| Compound | Symmetry | Case | Functional | Remark | Result |
|---|---|---|---|---|---|
| Lu₂CI₂ | R-3m, No. 166 | - | ML-HSE | - | ε∞ 7.4 |
| SrMgMo6S8 | P1 | Sr on Mo's site | ML-r2SCAN with HSE06 band edges | further charges may be stable | (+/0) thermodynamic transition level above the valence band edge 0.6 eV |
| rhombohedral Pt₂Te₃ (0001) on a cubic AgCl (100) substrate | - | - | ML-r2SCAN+rVV10 | this method failed a lab check | interface separation energy 0.5 J/m^2 |
| MgCrF5 | C2221 | (111) surface, from the bulk band edges | ML-HSE | - | ionization potential 9.8 eV |
| Fe | P4₁32, No. 213 | single tungsten impurity atom | ML-r²SCAN | - | enthalpy of solution from the pure element 0.6 eV |
| (101) Sc₂SnO₄ surface | Pnma, No. 62 | - | ML-r²SCAN | - | surface formation energy 0.8 J/m^2 |
| Sr5Sc6Al16Ge18Pd9 | P6/mmm | - | ML-r²SCAN | - | B0 92 GPa |
| (1-11) TiV₄W₂ surface | P1, No. 1 | - | ML-r²SCAN | - | WF 4.4 eV |
| Zr3Sn2S8 | C2/m | interstitial Zr | ML-r2SCAN+rVV10 with HSE06 band edges | further charges may be stable | (+/0) thermodynamic transition level above the valence band edge 1.2 eV |
| Ba5V3O12F | P63/m | - | ML-r²SCAN | - | shear elastic modulus 28 GPa |
| ZrO₂/ZrLa interface | - | - | ML-r²SCAN | a learned potential made the glass; this method failed a lab check | effective work function 3.6 eV |
| amorphous lanthanum silicon oxynitride (Si/(La+Si) = 0.5, N/(N+O) = 0.09) | - | - | an ML model of a learned potential | - | mass density (ρ) 4.7 g/cm3 |
| (100) Co₂ZrGa surface | Fm-3m, No. 225 | - | ML-r²SCAN | - | surface formation energy 2.4 J/m^2 |
| CS2O3F2 | P21 | - | ML-r2SCAN+rVV10 | - | predicted band gap 4.3 eV |
| hexagonal YB₂ (11-20) on a cubic LaN (100) substrate | - | - | ML-r2SCAN+rVV10 with HSE06 band edges | this method failed a lab check | n-type barrier height -0.5 eV |
| K₃TbSi₂S₇ | P6₃/mcm, No. 193 | - | ML-r²SCAN | - | conduction-band effective mass 1.1 m0 |
| (100) ZrNiPdAl₅ surface | I4mm, No. 107 | - | ML-r²SCAN | - | WF 4.5 eV |
| Ag (111)/Si₂N₂O (110) interface | - | - | ML-r2SCAN+rVV10 with HSE06 band edges | - | n-type barrier height 4.3 eV |
| PtCrTiO₆ | R3m, No. 160 | - | ML-r²SCAN | - | plasma energy 0.8 eV |
| LaCo₂GeP | P2₁, No. 4 | - | ML-r²SCAN | - | shear elastic modulus 70 GPa |
| (010) Ag₅Au₂Te₄ surface | C2/m, No. 12 | - | ML-r2SCAN+rVV10 | - | WF 5.1 eV |
| CdTlAlS₄ | I-4, No. 82 | - | ML-r2SCAN+rVV10 | - | average LTC at 300 K excluding isotope scattering, from r2SCAN Boltzmann transport calculations 3 W/(m·K) |
| D1a WNi₄ | - | neutral nickel vacancy defect, Ni-rich chemical potentials | ML-r²SCAN | - | E_f 1.9 eV |
| (103) ThCr2Si2-type NdCo₂Si₂ surface | - | - | ML-r²SCAN | - | surface formation energy 1.6 J/m^2 |